Surrogate-model predictions

Calculations on the monoclinic Nb2Se3(10-1)/cubic CoGa(110) interface with ML-r²SCAN+rVV10 yield an interface separation energy of 1.03 J/m2.